Predictions of a model fitted to DFT for real and hypothetical materials:

crystal	space group	system	functional	remark	result
crystalline Ni3Re on amorphous Al2O3	-	-	ML-r2SCAN	a learned potential made the glass	unrelaxed interfacial separation energy per unit area 1.68 J/m²
VMnO₂	R-3m	(01-12) slab	ML-r2SCAN	-	ionisation energy 2.75 eV
amorphous Si64Mg23P10Ge3 oxide	-	-	ML-r2SCAN	a learned potential made the glass	dielectric constant κ (static) 5.08
RbK2InAs2	Cmce	As vacancy, in the growth that favours it most	ML-r2SCAN+rVV10 with HSE06 band edges	further charges may be stable	formation energy with the Fermi level at midgap 0.68 eV
Fe₅B₅Mo₂	Amm2	-	ML-r2SCAN	-	estimated Eg 0.00 eV
Zn₃Se₂S	Cc	Li-on-Zn substitution (Li_Zn)	ML-HSE06	further charges may be stable	charge-state transition level (0/−1) referenced to the VBM 0.06 eV
FeYLaSbO₇	Imma	-	ML-r2SCAN+U and HSE06	-	total (electronic + ionic) dielectric constant 23.8
largely disordered SrW gate on ZrO₂	-	-	ML-r2SCAN	a learned potential made the glass	unrelaxed interfacial separation energy per unit area 3.50 J/m²
RbHSeO₄	P2₁/c	-	ML-r2SCAN	-	optical dielectric constant 2.35
Cu₂MnScOF₁₂	P1	-	ML-r2SCAN	-	mh 11.4 m_0
C-Ti glass (31 at.% Ti, balance C, mass density 2.772 g cm⁻³)	-	-	ML-r2SCAN+rVV10	a learned potential made the glass	per-atom formation energy 0.08 eV atom⁻¹
SnNa₅As₃	P2₁/c	antisite Na on the As sublattice (Na_As), in the growth limit that most favours this defect	ML-r2SCAN+rVV10 with HSE06 band edges	further charges may be stable	formation energy with the Fermi level at midgap 1.48 eV
Ga in Ag at 450 K	-	-	ML-r2SCAN	-	ΔG_seg (bulk → GB) -0.19 eV
AgPt2S3	R-3m	at 300 K	ML-r2SCAN	-	isotopically pure lattice thermal conductivity 2.67 W/mK
hafnium yttrium silicon oxide glass (Hf₀.₈Y₀.₁₇Si₀.₀₃O₁.₉₁₅)	-	-	ML-r2SCAN with HSE06's shift	a learned potential made the glass; this method failed a lab check	estimated Tauc band gap 5.52 eV
In₄Ra₈Br₃ClO₁₂	P4/nmm	-	ML-HSE06	-	estimated Eg 2.26 eV
RhAuGa4	Imma	-	ML-r2SCAN	-	plasma frequency 6.15 eV
Co(10-10) [P6₃/mmc]/AgCd₂GaS₄(010) [Pmn2₁] interface	-	-	ML-r2SCAN+rVV10 with HSE06 band edges	this method failed a lab check	φBn 0.58 eV
Lu2PO4(AsO4)	P-421c	-	ML-r2SCAN	-	Tr(κL)/3 of the isotopically pure material at room temperature (BTE, r2SCAN functional) 4.8 W/mK
SrSCl	C2/m	(001) surface	ML-r2SCAN	-	surface energy σ 0.13 J/m²
Li₂P₂Se₆	C2/m	-	ML-GW (G₀W₀@r2SCAN)	-	estimated Eg 2.43 eV
Hf4ZnCd2CuPt	I-43m	-	ML-r2SCAN	-	ρ(300 K) 80 μΩ-cm
Ra3CaPa2S9	P-3m1	-	ML-r2SCAN	-	electron band mass 8.1 m_0
W₁₃V₃	Amm2	(111) slab	ML-r2SCAN+rVV10	-	surface energy σ 3.75 J/m²
monolayer BiOBr on Y(0001)	-	-	ML-r2SCAN+rVV10	-	unrelaxed separation energy per unit area 1.71 J/m²
SrGeV₂O₈	P-3	for T = 300 K	ML-r2SCAN	-	isotopically pure lattice thermal conductivity 1.75 W/mK
Fm-3m TaN(100) on P4mm PbTiO3(100)	-	-	ML-r2SCAN+rVV10	this method failed a lab check	ideal work of separation (W_sep) 2.11 J/m²
Al₃Ga₂Lu₃O₁₂ garnet	-	for T = 300 K	ML-r2SCAN	-	isotopically pure lattice thermal conductivity 6.1 W/mK
Ni₃Si contact to O-terminated diamond(110)	-	-	ML-r2SCAN	-	interface energy E_int 0.56 J/m²
solid solution of hafnium in copper at a temperature of 500 K	-	-	ML-r2SCAN	-	ΔG_seg (bulk → GB) -0.86 eV
Fe₁₅Ga₇Sc₃Ge₁₄	Imm2	-	ML-r2SCAN	-	plasma frequency 1.32 eV
Tm₀.₈Tb₀.₂O₁.₅/GaN	-	-	ML-r2SCAN with hybrid band edges	a learned potential made the glass; this method failed a lab check; 4f levels left out	ΔEc (Tm₀.₈Tb₀.₂O₁.₅ relative to GaN) 1.34 eV